Li4PdSnO6 (C2) / ML-r2SCAN+U shifted to the HSE06 gap / predicted blueshift of the absorption onset from the bandgap: 0.201 eV